Machine-learning estimates, not calculations

P63/mmc Dy(0001) on P-3m1 CaZn2As2(10-11) / ML-estimated r2SCAN+rVV10 (remark: this method failed a lab check: work of separation) / separation work 1.68 J/m2